ML estimates for known or invented materials.

| Crystal | Functional | Remark | n-type SBH [eV] |
|---|---|---|---|
| monolayer InSe on a NiSi2 (110) electrode | ML-r2SCAN+rVV10 with HSE06 band edges | this method failed a lab check | 0.52 |